Calculated results with some random noise added

Formula  Space group  Case  Functional  Remark  Result
3C-silicon carbide  F-43m  boron replacing carbon adjacent to nitrogen replacing carbon  approximate HSE06  -  E_CBM - E(+1/0) 1.72 eV
baddeleyite-type hafnium oxide  -  calcium replacing hafnium adjacent to yttrium replacing hafnium  approximate HSE06  the host may rearrange around Ca_Hf–Y_Hf(0); the host may rearrange around Ca_Hf–Y_Hf(-1)  E_CBM - E(0/−1) 4.72 eV